A fitted model's guesses (not simulated directly):

ML-r²SCAN gives InN13Ti4Zr7 (P6_3/m, No. 176) a bulk elastic modulus of 216 GPa.
ML-r2SCAN+rVV10 gives BaCd2P2Se9Zn2 (Imm2, No. 44) a bulk elastic modulus of 36.0 GPa.
ML-r2SCAN+U predicts that AlCrBiBO6 (C2) has a bulk elastic modulus of 172 GPa.
ML-r²SCAN gives F5K2ORbTi (I4, No. 79) a bulk elastic modulus of 34.1 GPa.
ML-r²SCAN gives AgCaO4P (I-4, No. 82) a bulk elastic modulus of 67 GPa.
ML-r²SCAN predicts that Ba3Ca3NdRh16Tm (R-3m, No. 166) has a bulk elastic modulus of 118 GPa.
ML-r²SCAN gives Si7Ta3Y (R-3c, No. 167) a bulk elastic modulus of 163 GPa.
ML-r²SCAN gives DyTbF6 (P321) a bulk elastic modulus of 121 GPa.